Crystal & Space group & Case & Method & Remark & IP [eV] \\
\hline
SrCd3Cu2B6O15 & C2 & (101) surface, from the bulk band edges & ML-HSE06 & - & 7.0 \\
(012̄) C₇H₇YO₅W surface & P1̄ & from the bulk band edges & ML-r²SCAN+rVV10 & - & 6.3 \\
BaAu2O4 & I41/a & (121) surface, from the bulk band edges & ML-r²SCAN & - & 5.8 \\
(100) C₈H₁₀FeO₄ surface & I422 & from the bulk band edges & ML-HSE06 & - & 5.2 \\
Sc2Cu(SeO4)2·6H2O & P21/c & (100) surface, from the bulk band edges & ML-r²SCAN & - & 6.2 \\
(112) CaMnSe₂ surface & P4̄m2 & from the bulk band edges & ML-r²SCAN & - & 5.5 \\
(001) Sm₂OSe₂ surface & P2₁/c & from the bulk band edges & ML-r²SCAN & 4f levels left out & 6.0 \\
(100) Ba₃Fe₃N₅ surface & P1̄ & from the bulk band edges & ML-r²SCAN & - & 1.9 \\
(210) Y₂IrO₅ surface & I4/m & from the bulk band edges & ML-r²SCAN & - & 5.0 \\
(100) Tm₇Al₂FeP₃S₁₀ surface & Imm2 & from the bulk band edges & ML-HSE06 & 4f levels left out & 5.3 \\
(201) C₆H₆OS₄ surface & Cc & from the bulk band edges & ML-HSE06 & - & 5.9 \\
(012̄) Gd₄Sn₃O₁₂ surface & P1̄ & from the bulk band edges & ML-r²SCAN & - & 6.6 \\
NaIn2SbTe2 & I-4m2 & (100) surface, from the bulk band edges & ML-r²SCAN+rVV10 & - & 4.9 \\
(112) In₂Te₃ surface & I4₁/amd & from the bulk band edges & ML-r²SCAN & - & 5.5 \\
(130) C₇H₁₄INaO₆ surface & C222₁ & from the bulk band edges & ML-HSE06 & - & 6.5 \\
MgTeO4 & P2/c & (102) surface, from the bulk band edges & ML-r²SCAN & - & 8.1 \\